Estimates, from a fitted model

# ML-estimated heat of formation [eV per atom]; ML-estimated bulk modulus [gigapascals]; ML-estimated Debye temperature [K]; ML-estimated Young's modulus [GPa]
Gd4Yb6B43 -0.55 173 604 269
Cs2AlRe2P3O17 -2.3 34.7 307 62
Li2Sm 0.00 20.4 197 19.7
ZrGa4 -0.45 88 351 142
ZnTeO4 -1.4 162 474 191
Pr5Pt3 -0.9 70 156 54
Hf4La6Se17 -1.9 70 232 83
AlMo4O8 -2.2 201 519 199
VZn2 -0.10 124 389 163
RbNaAl2V2O9 -2.8 56 452 84
Cu2AgBrCl4 -0.67 20.2 160 20.7
K6RuPt3Br15 -1.2 14.9 129 17.2
Rb2Te4FeSb -0.59 17.0 139 22.3
GaV2 -0.21 151 469 217
AuNi2 0.02 179 290 156
La2Co2GeI2Cl4 -1.6 30.0 184 37.5